Surrogate-model predictions

When Li on Hf's site next to Ta on Hf's site in monoclinic HfO2 (P21/c) is calculated with ML-HSE06, the association energy ((Li_Hf-Ta_Hf)²⁺ formed from Li_Hf⁺ + Ta_Hf⁺, positive if bound) is -0.03 eV. We ran estimated HSE06 on a vacancy of Ga next to interstitial Cu in wurtzite GaN (P63mc) and found that its association energy (neutral pair from neutral constituents, positive if bound) is 5.36 eV. We ran ML-estimated HSE06 on the complex formed by a carbon-for-oxygen substitution and a tellurium-for-oxygen substitution in monoclinic ZrO₂ (P2₁/c, no. 14) and found that its association energy ((C_O-Te_O)⁰ formed from C_O⁰ + Te_O⁰, positive if bound) is 1.93 eV. We ran ML-HSE06 on the complex formed by a fluorine-for-oxygen substitution and potassium in an interstitial position in monoclinic Ga₂O₃ and found that its association energy (Fermi energy at the conduction band edge, positive if bound) is -0.36 eV.